Estimates, from a fitted model

For each compound: ML-estimated fundamental gap [eV]; ML-estimated point of fusion [K]; ML-estimated low-frequency dielectric constant; ML-estimated formation enthalpy [eV per atom]
CaFeReO6, 1.5, 1300, 23, -2.11
BaY2NiS5, 1.3, 1800, 18, -1.97
As2Se2.85S0.15, 1.9, 620, 13, -0.16
Eu2InSbS5, 1.6, 1300, 21, -1.39
CoAsS3, 1.5, 870, 11, -0.35
NaFe2BiO5, 1.8, 1400, 25, -1.62
Ca0.2Ba0.8AlBO3F2, 7.6, 1400, 9, -3.49
Cd0.37Zn0.63S, 3.0, 1600, 9, -0.93
K2Pd0.2Co0.8Cl4, 2.4, 730, 5.4, -1.74
Mg0.6Ba0.4O, 5.6, 2000, 16, -3.02
Te0.43Se0.57, 1.1, 600, 24, -0.03
RbNbP2O8, 3.9, 1300, 11, -2.63
CsSb(PS3)2, 2.9, 810, 13, -0.60
KPr(RuO3)2, 0.34, 1700, 25, -1.97
Ca5Cr4O15, 1.2, 1600, 11, -2.58
CaSrMgP2 (No. 36), 2.0, 1600, 14, -1.21
CuC2(ON)2, 2.3, 510, 4.6, -0.22
Sr0.01Ba0.99Al4Se7, 3.4, 1400, 12, -1.34
K2Zn2S3, 3.7, 1300, 9, -1.24
CuN2C2O0.05S1.95, 1.3, 510, 6.4, 0.26
CuGeCrSe4 (No. 82), 0.9, 1000, 15, -0.48
Ba3Ho2Sb4Se16, 1.3, 1100, 19, -1.09
Zn0.2Mg0.8Ga2O4, 5.2, 2000, 10, -2.47
KTe0.89Ge0.11Br3 (No. 221), 1.9, 650, 12, -1.07